Estimates from a network trained on simulations (not first-principles results).

NaInMo$_2$O$_8$ (P$\bar{1}$) by ML-r2SCAN → total (electronic + ionic) dielectric constant 9.1
Ta$_2$AlZn$_4$N$_7$ (Cc) by ML-r²SCANh → total (electronic + ionic) dielectric constant 10.9